Output of a DFT surrogate for known or invented materials (not simulated directly):

1. Al4As2Se3 (P1, no. 1): ML-r2SCAN+rVV10 hole mass 0.93 m_e
2. Rb2NaTlF6 (Fm-3m, no. 225): ML-r²SCAN hole mass 5.1 m_e
3. K2Ti3O7 (P21/m, no. 11): ML-r²SCAN hole mass 9.9 m_e
4. Si10H11MnO3 (P1): ML-r2SCAN+rVV10 hole mass 5.5 m_e